{"compound": "monoclinic BaGa3Ge5Ti6", "space_group": "P2/m", "method": "ML-r2SCAN", "estimated band gap [eV]": 0.00}
{"compound": "orthorhombic Ag2AlSr", "space_group": "Pnma", "method": "ML-r2SCAN", "estimated band gap [eV]": 0.00}